Output of a DFT surrogate for possibly hypothetical materials

ML-DD-RSH-CAM gives Cr on Hf's site in Mg2HfO4 in Pbam (remark: further charges may be stable) a transition level above valence band (+1/0) of 1.20 eV.
ML-r2SCAN with HSE06's shift predicts that Hf0.39Sr0.36Ba0.19Al0.06O1.42 glass (remark: a learned potential made the glass; this method failed a lab check) has an estimated Tauc gap of 5.08 eV.
ML-r²SCAN gives Sr2MnSe2F2 in Cc an electron effective mass of 0.94 m_e.
ML-r2SCAN+rVV10 gives the Bi(0001)/Mo-terminated MoB2(0001) interface (remark: this method failed a lab check) a work of separation of 1.81 J/m².
ML-r²SCAN gives Si at infinite dilution in Ni a heat of solution from its element of -1.53 eV.
ML-r²SCAN predicts that a film of crystalline NbTa on a-ZrO2 (remark: a learned potential made the glass; this method failed a lab check) has an effective work function of 3.63 eV.
ML-r²SCAN predicts that W3Ru4Ag(1 1 0) surface in Im-3m has a work function of 4.75 eV.
ML-r2SCAN+rVV10 predicts that ZnGeP2(2 1 1) surface in I-42d has a surface energy of 1.10 J/m2.
ML-r2SCAN+rVV10 gives SiC(110) (F-43m) deposited on monoclinic BiSe2(10-1) (remark: this method failed a lab check) a work of separation of 1.73 J/m².
ML-HSE06 predicts that Mg6Al4Zn2Ga4Te5O15 in C2/c has an electronic permittivity of 4.31.
ML-r²SCAN gives MgNbVO6 in P42nm an electronic permittivity of 6.76.
ML-r2SCAN+rVV10 with HSE06 band edges predicts that the point defect Mg_In in InP in F-43m (in the growth environment that most promotes this defect) (remark: further charges may be stable) has a formation energy with Fermi level in mid gap of 0.46 eV.
ML-r2SCAN+rVV10 gives Lu0.27Ge0.3As0.37S0.06 glass (remark: a learned potential made the glass) a formation energy of -0.67 eV/atom.
ML-r2SCAN+rVV10 gives amorphous In36S24Ta22Sn18 oxide (remark: a learned potential made the glass) a density of 5.99 g/cm³.
ML-r²SCAN predicts that Y3Ni2Zn9(1 1 2) surface in Immm has a surface energy of 1.32 J/m2.
ML-r²SCAN gives Hf2Sn7Au3 in Pm-3m a resistivity at 300 K of 48 μΩ cm.
ML-r2SCAN+rVV10 with HSE06 band edges predicts that R-3m KTbS2(0001) on P-1 Ca2V2O7(100) (remark: 4f levels left out) has a valence offset (film less substrate) of 3.54 eV.
ML-r2SCAN with HSE06 band edges predicts that NbB2 on F-terminated diamond(001) (remark: this method failed a lab check) has an electron barrier of 1.08 eV.
ML-r²SCAN gives Si0.57La0.4Ti0.03O1.8 glass (remark: a learned potential made the glass) a formation energy of -3.29 eV/atom.
ML-r²SCAN gives TaNi2/ZnS(001) an interface energy of 1.13 J/m².
ML-r²SCAN predicts that MgAgB in P-3m1 has a plasma frequency of 5.71 eV.
ML-r²SCAN gives amorphous SiO2/HfO2 with an oxide layer of 50% Hg and 50% Nb (remark: a learned potential made the glass; this method failed a lab check; the HfO2 is largely crystalline) a threshold shift of -0.589 V.
ML-HSE06 gives Pb4Sn3O10(0 0 1) surface in I4/mmm (from the bulk band edges) an ionization potential of 5.44 eV.
ML-HSE06 predicts that ScSnPuO6 in P42nm has an electronic permittivity of 4.72.